Estimates, from a fitted model

ML-estimated elastic constant C13 of aluminum selenide (AlSe) is 10.2 GPa at RT.